Machine-learning estimates, not calculations

4H-SiC (P63mc), Ta on C's site next to interstitial C
functional: estimated DFT-HSE06
remark: shallow levels aren't counted
E(4+/3+) - E_VBM: 0.03 eV

diamond-cubic germanium (Fd-3m), vanadium interstitial defect paired with a substitutional niobium impurity
functional: surrogate DFT-HSE06
pair binding energy (isolated defects minus complex) for (Nb_Ge–vanadium_i)•• formed from Nb_Ge• + vanadium_i•: 0.36 eV

monoclinic hafnium dioxide (P21/c), Te_O-F_O
functional: estimated DFT-HSE06
remark: shallow levels aren't counted
E(3+/+) - E_VBM: 1.79 eV

α-quartz germanium oxide, Li_i-Nb_Ge
functional: ML-predicted DFT-HSE06
remark: shallow levels aren't counted
E(2+/+) - E_VBM: 3.77 eV

zinc-blende gallium(III) arsenide, V_Ga-Fe_Ga
functional: surrogate DFT-HSE06
pair binding energy (isolated defects minus complex) for neutral defects: 0.26 eV

CaF2 (Fm-3m), Br migration by the interstitial mechanism, fluorite-type, charge -1
functional: ML-DFT-r2SCAN
migration barrier: 0.76 eV

monoclinic zirconium oxide, W_Zr-Si_Zr
functional: ML-DFT-HSE06
remark: shallow levels aren't counted
E(+/0) - E_VBM: 3.73 eV

alpha-quartz silicon dioxide (P3221), Cu_i-P_Si
functional: ML-predicted DFT-HSE06
remark: shallow levels aren't counted
E(0/2−) - E_VBM: 7.15 eV

wurtzite gallium(III) nitride, K_i-C_N
functional: estimated DFT-HSE06
pair binding energy (isolated defects minus complex) for (C_N–K_i)• formed from C_N× + K_i•: 0.26 eV

diamond-cubic carbon, interstitial iron diffusion, +1 charge state
functional: ML-DFT-HSE06
migration barrier: 0.99 eV

diamond-cubic elemental silicon, interstitial selenium diffusion, neutral
functional: ML-predicted DFT-r2SCAN
migration barrier: 1.34 eV

c-indium sesquioxide, Fe_i-Mo_In
functional: estimated DFT-HSE06
pair binding energy (isolated defects minus complex) for (Mo_In–Fe_i)•• formed from Mo_In• + Fe_i•: -0.05 eV

fcc aluminium, aluminum-vacancy-assisted migration of aluminum-site fluorine
functional: estimated DFT-r2SCAN
migration barrier: 0.88 eV

rhombohedral lanthanum aluminum oxide, Mg_Al-C_Al
functional: ML-estimated DFT-HSE06
pair binding energy (isolated defects minus complex) for (C_Al–Mg_Al)′′′ formed from C_Al′′ + Mg_Al′: -0.07 eV

zinc-blende gallium(III) phosphide (F-43m), Zr_Ga-Hf_Ga
functional: ML-estimated DFT-HSE06
pair binding energy (isolated defects minus complex) for E_F at the VBM: -0.24 eV

ordered crystalline indium gallium zinc oxide, interstitial iron diffusion, neutral
functional: surrogate DFT-r2SCAN
migration barrier: 0.57 eV